# Values estimated by a neural network for materials that may not exist (not first-principles results)

calcium telluride (CaTe) in F-43m, at a temperature of 300 K by ML-r2SCAN → lattice contribution to thermal conductivity in the isotopically pure limit 3 W/(m·K)
Cs2ZrCl6(111) on SnO2(110) by ML-r2SCAN+rVV10 with HSE06 band edges → ΔE_v (Cs2ZrCl6 relative to SnO2) 0.6 eV
Mg2HgTe3 in Cmc21 by ML-r2SCAN+rVV10 → total (electronic + ionic) dielectric constant 10
MgCo2O4 in I41/amd by ML-r2SCAN+U → estimated electronic band gap 2.3 eV
NiB–InAs(110) interface by ML-r2SCAN with HSE06 band edges (remark: this method failed a lab check) → Schottky barrier Φ_n -0.5 eV
Ru29Ti22 in C2/m by ML-r2SCAN → ΔH_f -0.6 eV/atom
amorphous Ga40S26Se34 by ML-r2SCAN+rVV10 (remark: a learned potential made the glass) → tensile modulus 40 GPa
amorphous Sn63In22Zn15 oxide by ML-r2SCAN with HSE06's shift (remark: a learned potential made the glass; this method failed a lab check) → estimated Tauc-plot optical bandgap 2.1 eV
TiMgLu2O6 (1 1 1) in P2_1/c by ML-r2SCAN → IP 6.6 eV
non-crystalline SiO2–La2O3–Ta2O5 (79.5 mol% SiO2, 15.1 mol% La2O3, 5.4 mol% Ta2O5) by ML-r2SCAN+rVV10 (remark: a learned potential made the glass) → tensile modulus 68 GPa
film of CuZn(110) on SiO2(0001) (quartz type) by ML-r2SCAN+rVV10 with HSE06 band edges → Schottky barrier Φ_n 2.7 eV
film of AgMg(110) on Ta-ended TaN(10−11) (tungsten carbide type) by ML-r2SCAN+rVV10 (remark: this method failed a lab check) → reversible work per unit area to separate the interface into two free surfaces 2.7 J/m^2
Ga3Sc3C2O5 in P6_3/mmc by ML-HSE06 → electronic contribution to the dielectric constant 5.8
Sc2ZrZn5 in Pm-3m, (221) surface by ML-r2SCAN → surface energy σ 1.6 J/m^2
yttrium monoiodide (YI) in P-6m2 by ML-r2SCAN → estimated electronic band gap 0.0 eV
Ag3La in Cmcm by ML-r2SCAN → modulus of rigidity (G) 20 GPa